{"formula": "AlSb/Al0.125Ga0.875As0.3125Sb0.6875 interface on a (001) InP substrate", "xc": "ML-HSE06 + spin-orbit coupling", "remark": "this method failed a lab check", "valence band offset of AlSb with respect to Al0.125Ga0.875As0.3125Sb0.6875 [eV]": -0.13}
{"formula": "In0.0625Al0.4375Ga0.5P/Al0.25Ga0.75As0.125P0.875 interface on a (001) In0.1875Al0.8125As substrate", "xc": "ML-HSE06 + spin-orbit coupling", "remark": "this method failed a lab check", "valence band offset of In0.0625Al0.4375Ga0.5P with respect to Al0.25Ga0.75As0.125P0.875 [eV]": -0.18}
{"formula": "In0.125Ga0.875Sb/In0.875Al0.125As0.3125P0.6875 on InP(001)", "xc": "ML-HSE06 + spin-orbit coupling", "remark": "this method failed a lab check", "valence band offset of In0.125Ga0.875Sb with respect to In0.875Al0.125As0.3125P0.6875 [eV]": 1.23}
{"formula": "MgS/In0.0625Al0.9375P0.5625Sb0.4375 on Ge(110)", "xc": "ML-HSE06 + spin-orbit coupling", "remark": "this method failed a lab check", "valence band offset of MgS with respect to In0.0625Al0.9375P0.5625Sb0.4375 [eV]": -2.49}
{"formula": "In0.4375Ga0.5625As/Si0.65625Ge0.34375 interface on a (001) In0.375Al0.625As substrate", "xc": "ML-HSE06 + spin-orbit coupling", "remark": "this method failed a lab check", "valence band offset of In0.4375Ga0.5625As with respect to Si0.65625Ge0.34375 [eV]": -0.19}
{"formula": "GaSb/Hg0.3125Mg0.6875Te interface on a (001) CdTe substrate", "xc": "ML-HSE06 + spin-orbit coupling", "remark": "this method failed a lab check", "valence band offset of GaSb with respect to Hg0.3125Mg0.6875Te [eV]": 1.08}
{"formula": "Zn0.5625Cd0.4375Se/InP interface on a (001) InP substrate", "xc": "ML-HSE06 + spin-orbit coupling", "remark": "this method failed a lab check", "valence band offset of Zn0.5625Cd0.4375Se with respect to InP [eV]": -0.35}
{"formula": "In0.625Al0.375P/In0.125Ga0.875As interface on a (001) Si0.5Ge0.5 substrate", "xc": "ML-HSE06 + spin-orbit coupling", "remark": "this method failed a lab check", "valence band offset of In0.625Al0.375P with respect to In0.125Ga0.875As [eV]": -0.66}
{"formula": "In0.375Ga0.625As0.875Sb0.125/In0.5Al0.5As interface on a (001) GaAs substrate", "xc": "ML-HSE06 + spin-orbit coupling", "remark": "this method failed a lab check", "valence band offset of In0.375Ga0.625As0.875Sb0.125 with respect to In0.5Al0.5As [eV]": 0.48}
{"formula": "GaAs/AlAs0.625Sb0.375 on GaAs(001)", "xc": "ML-HSE06 + spin-orbit coupling", "remark": "this method failed a lab check", "valence band offset of GaAs with respect to AlAs0.625Sb0.375 [eV]": -0.14}
{"formula": "AlAs0.625Sb0.375/In0.3125Ga0.6875As interface on a (001) GaAs substrate", "xc": "ML-HSE06 + spin-orbit coupling", "remark": "this method failed a lab check", "valence band offset of AlAs0.625Sb0.375 with respect to In0.3125Ga0.6875As [eV]": 0.01}
{"formula": "Si0.28125Ge0.6875Sn0.03125/Si0.71875Ge0.21875Sn0.0625 interface on a (110) GaAs0.5P0.5 substrate", "xc": "ML-HSE06 + spin-orbit coupling", "remark": "this method failed a lab check", "valence band offset of Si0.28125Ge0.6875Sn0.03125 with respect to Si0.71875Ge0.21875Sn0.0625 [eV]": 0.34}
{"formula": "In0.1875Ga0.8125As0.25Sb0.75/InAs interface on a (001) GaSb substrate", "xc": "ML-HSE06 + spin-orbit coupling", "remark": "this method failed a lab check", "valence band offset of In0.1875Ga0.8125As0.25Sb0.75 with respect to InAs [eV]": 0.50}
{"formula": "GaAs0.875P0.125/In0.3125Ga0.6875As0.3125P0.6875 on GaAs(001)", "xc": "ML-HSE06 + spin-orbit coupling", "remark": "this method failed a lab check", "valence band offset of GaAs0.875P0.125 with respect to In0.3125Ga0.6875As0.3125P0.6875 [eV]": 0.23}
{"formula": "AlSb/Hg0.3125Cd0.6875Se interface on a (001) In0.875Al0.125As substrate", "xc": "ML-HSE06 + spin-orbit coupling", "remark": "this method failed a lab check", "valence band offset of AlSb with respect to Hg0.3125Cd0.6875Se [eV]": 0.87}
{"formula": "In0.8125Al0.1875As0.5P0.5/B0.5Ga0.5P interface on a (001) InP substrate", "xc": "ML-HSE06 + spin-orbit coupling", "remark": "this method failed a lab check", "valence band offset of In0.8125Al0.1875As0.5P0.5 with respect to B0.5Ga0.5P [eV]": -0.21}
{"formula": "Hg0.125Mg0.875S0.75Se0.25/InP interface on a (001) InP substrate", "xc": "ML-HSE06 + spin-orbit coupling", "remark": "this method failed a lab check", "valence band offset of Hg0.125Mg0.875S0.75Se0.25 with respect to InP [eV]": -1.18}
{"formula": "Cd0.0625Mg0.9375Se/InP on In0.5Ga0.5As(001)", "xc": "ML-HSE06 + spin-orbit coupling", "remark": "this method failed a lab check", "valence band offset of Cd0.0625Mg0.9375Se with respect to InP [eV]": -1.25}
{"formula": "In0.125Ga0.875As/Si0.15625Ge0.84375 interface on a (001) Ge substrate", "xc": "ML-HSE06 + spin-orbit coupling", "remark": "this method failed a lab check", "valence band offset of In0.125Ga0.875As with respect to Si0.15625Ge0.84375 [eV]": -0.39}
{"formula": "Si0.78125Ge0.21875/Si0.6875Ge0.21875Sn0.09375 interface on a (110) Ge substrate", "xc": "ML-HSE06 + spin-orbit coupling", "remark": "this method failed a lab check", "valence band offset of Si0.78125Ge0.21875 with respect to Si0.6875Ge0.21875Sn0.09375 [eV]": -0.10}
{"formula": "In0.125Ga0.875As0.25Sb0.75/GaSb interface on a (001) InAs substrate", "xc": "ML-HSE06 + spin-orbit coupling", "remark": "this method failed a lab check", "valence band offset of In0.125Ga0.875As0.25Sb0.75 with respect to GaSb [eV]": -0.08}
{"formula": "In0.9375Ga0.0625As/In0.5Al0.1875Ga0.3125As0.8125Sb0.1875 interface on a (001) In0.75Al0.25As substrate", "xc": "ML-HSE06 + spin-orbit coupling", "remark": "this method failed a lab check", "valence band offset of In0.9375Ga0.0625As with respect to In0.5Al0.1875Ga0.3125As0.8125Sb0.1875 [eV]": -0.05}
{"formula": "GaAs0.8125P0.1875/AlAs0.25P0.75 interface on a (001) GaAs substrate", "xc": "ML-HSE06 + spin-orbit coupling", "remark": "this method failed a lab check", "valence band offset of GaAs0.8125P0.1875 with respect to AlAs0.25P0.75 [eV]": 0.76}
{"formula": "AlAs0.1875P0.8125/Al0.6875Ga0.3125P on InP(110)", "xc": "ML-HSE06 + spin-orbit coupling", "remark": "this method failed a lab check", "valence band offset of AlAs0.1875P0.8125 with respect to Al0.6875Ga0.3125P [eV]": -0.11}